Provenance: each value below was estimated by a machine-learned model emulating the named method, and none was calculated or measured. Some random noise has been added.

ML-HSE06 predicts the pair binding strength (energy by which the neutral pair lies below its separate neutral constituents) for Zr at an interstitial site adjacent to the Zr-on-Si substitution in SiGe, ordered as zinc blende (the real alloy is random) to be 1.66 eV.
Here the interface segregation energy (referenced to the dopant inside the semiconductor, negative if the best interface site attracts it) for substitutional Sb on the Ge site at the plane of contact between RhGe and Ge(001) (remark: an idealized interface) is given by ML-r2SCAN as -1.1 eV.
We report the ML-r2SCAN+rVV10 work of separation after relaxation for the Bi(0001)/Pd2Si(10-11) (Fe2P structure) interface after the addition of 7.0e14 S atoms per square centimetre (remark: this method has passed no lab check, and failed one on pairs that react) as about 0.6 J/m2.
For reference, the ML-HSE06 neutral binding energy (referenced to the two isolated neutral defects, positive if pairing is favoured) for the Cl-on-O substitution and a single F interstitial in adjacent positions in the θ-Al2O3 lattice is 3.68 eV.
For a layer of Ag(111) on a substrate of B-ended W2B(001) (CuAl2 structure) with N at 1/3 monolayer coverage sandwiched between them (remark: this method has passed no lab check, and failed one on pairs that react), ML-r2SCAN+rVV10 gives the relaxed separation energy per unit area as 1.4 J/m2.
The table lists the ML-HSE06 pair binding energy for a single vanadium atom replacing Zn directly beside one Ga atom in place of a host Zn atom in ZnO (P63mc) (remark: all defects neutral) as 0.30 eV.
Entry for Al on the Ge sublattice as a nearest neighbour of the B interstitial in germanium: ML-HSE06 pair binding energy (neutral charge states, negative if unbound) = 0.77 eV.
For the pair binding energy (neutral charge states, negative if unbound) for the Pd_Ga substitutional defect immediately neighbouring the V_In defect in In0.5Ga0.5As, with In and Ga in alternate (001) planes (the real alloy is mostly random), the ML-HSE06 value is 0.3 eV.
The value we adopt for the ML-r2SCAN best-site segregation energy (interface minus semiconductor interior) of the Cl interstitial at the buried interface of VN (rock salt)-covered Si(110) (remark: an idealized interface) is -4.2 eV.
Here the pair dissociation energy (energy needed to split the neutral pair into isolated neutral defects) for the first-neighbour pair formed by substitutional vanadium on the Ge site and Ta at a site normally held by Ge in germanium is given by ML-HSE06 as 1.1 eV.
The ML-HSE06 number for the pairing energy (isolated neutral defects minus neutral pair, positive if bound) of the P_Ge substitutional defect paired with interstitial Ta at nearest-neighbour distance in SiGe, ordered as zinc blende (the real alloy is random) is 0.92 eV.
